Estimates for ideal, clean interfaces

## cubic Cu3TaSe4(110) on tetragonal ZnGeP2(110)
ML-estimated r²SCAN+rVV10 results
work of separation per unit area: 0.85 J/m^2

## I4/mcm SrS2(001) on I4/mcm KN3(001)
ML-estimated r²SCAN+rVV10 results
work of separation per unit area: 0.94 J/m^2

## RuAl(110) on GaN(10−10)
ML-estimated r²SCAN+rVV10 results
remark: this method failed its lab check
interface separation energy: 2.41 J/m^2

## hexagonal Zr(0001) on cubic Co2MnGe(100)
ML-estimated r²SCAN+rVV10 results
work of separation per unit area: 4.94 J/m^2

## cubic Ni(100) on cubic ZnSe2(110)
ML-estimated r²SCAN+rVV10 results
remark: this method failed a lab check: work of separation
work of separation per unit area: 2.52 J/m^2

## Fm-3m VN(100) on P-3m1 Ag2F(10-10)
ML-estimated r²SCAN+rVV10 results
work of separation per unit area: 1.81 J/m^2

## hexagonal LaGa2(10-12) on tetragonal NbIr(101)
ML-estimated r²SCAN+rVV10 results
work of separation per unit area: 2.73 J/m^2

## orthorhombic Cu3Al(001) on orthorhombic Cu2MgSiSe4(010)
ML-estimated r²SCAN+rVV10 results
remark: this method failed a lab check: work of separation
work of separation per unit area: 1.02 J/m^2

## tetragonal AgGaSe2(103) on 4H SiC(10-10)
ML-estimated r²SCAN+rVV10 results
work of separation per unit area: 2.22 J/m^2

## P63mc MoN(10-10) on Fd-3m MgAl2O4(100)
ML-estimated r²SCAN+rVV10 results
remark: this method failed a lab check: work of separation
work of separation per unit area: 2.85 J/m^2

## hexagonal Pt2Si3(0001) on hexagonal Ta3AlC2(0001)
ML-estimated r²SCAN+rVV10 results
work of separation per unit area: 4.12 J/m^2

## cubic NbN(100) on tetragonal RbAlF4(001)
ML-estimated r²SCAN+rVV10 results
remark: this method failed a lab check: work of separation
work of separation per unit area: 0.21 J/m^2